Machine-learning estimates, not calculations

According to ML-estimated r2SCAN+rVV10, hexagonal magnesium(0001)/hexagonal scandium diboride (11-20) has a W_sep of 2.29 J/m².